Output of a DFT surrogate for known or invented materials (not calculations):

When H4MgSr in Cmc21 is calculated with ML-r²SCAN, the ionic permittivity is 9.0. We ran ML-r²SCAN on Bi5O12Sc3 in I-43m and found that its ionic permittivity is 21.1. When MgBaGe2P4 in I-4 is calculated with ML-r²SCAN, the ionic permittivity is 5.2. When AsHg2SbSe2 in C2/m is calculated with ML-r2SCAN+rVV10 and HSE06, the ionic permittivity is 14.9. When InNbO6Zn2 in R3 is calculated with ML-r²SCAN, the ionic permittivity is 24.8. We ran ML-r²SCAN on O4Pd2Po in I41/a and found that its ionic permittivity is 14.1. When Be6BrCl2P3 in I-42d is calculated with ML-r²SCAN, the ionic permittivity is 2.60. We ran ML-r²SCAN on CsGa2S4Tl in C2/c and found that its ionic permittivity is 11.7. When B2CaO6Zr in R-3 is calculated with ML-r²SCAN, the ionic permittivity is 8.1. We ran ML-r²SCAN on N5Nd in P21/m and found that its ionic permittivity is 5.7. When Cl4GaLi in P-42c is calculated with ML-r²SCAN, the ionic permittivity is 2.14. We ran ML-r2SCAN+U and HSE06 on Ba2CoS4 in P21/c and found that its ionic permittivity is 8.7.